To the reader: each result here is what a machine-learned model estimates the named functional would give, not a calculation or measurement. Some random noise has been added.

Note that the surrogate HSE06 E$_b$ (neutral pair from neutral constituents, positive if bound) for the platinum interstitial next to the sodium interstitial in Si-I is 1.4 eV.
Our surrogate r²SCAN estimate of the dopant segregation energy for the W (bcc)/Si(110) interface with a single Ru interstitial (remark: an idealized interface) is about -1.60 eV.
Method: surrogate HSE06; property: E_b (positive = bound) for neutral pair from neutral constituents; structure: the Zn–Au complex (Zn(Ti)–Au(i)) in anatase TiO2 (I4_1/amd); value: 1.4 eV.
With surrogate r2SCAN+rVV10, the work of adhesion (energy per area to part the interface into relaxed surfaces, leaving the impurity where the energy is lower) for Pd(001) bonded to Li3PO4(010) with 10.3 atoms of H per square nanometre in between (remark: this method failed a lab check: a work of adhesion's change between two substrates) is 0.54 J m⁻².
For the E_bind (neutral pair from neutral constituents, isolated defects minus complex) of La on B's site next to interstitial Hf in cubic BAs (F-43m), surrogate HSE06 yields 1.4 eV.
Surrogate r²SCAN predicts the work of separation for Sn(100) bonded to SrO(110) with 0.83 ML of Zr in between (remark: not checked against measurements) to be 1.7 J m⁻².
Note that the surrogate r2SCAN+rVV10 work of separation after relaxation for W2C(111) coated with Tl(0001), with B at a coverage of 1/2 ML at the boundary (remark: this method has passed no lab check, and failed one on pairs that react) is about 1.60 J m⁻².
Going by surrogate r²SCAN, the relaxed work of separation (cost per unit area of detaching the film, with the impurity on the more favourable face) for Tl(0001) on α-cristobalite-type SiO2(001) with B impurities at 6.7e14 cm⁻² trapped beneath the film (remark: not checked against measurements) should be 0.3 J m⁻².
When Na on Hf's site next to Si on O's site in monoclinic HfO2 (P21/c) is treated with surrogate HSE06, the E$_{b}$ for neutral pair from neutral constituents (positive means attraction) is 5.32 eV.
The best-site segregation energy that surrogate r²SCAN assigns to an extra Mn atom between lattice sites at the WB (relaxed from COD 9008954)/Si(001) interface (remark: an idealized interface) is -3.3 eV.
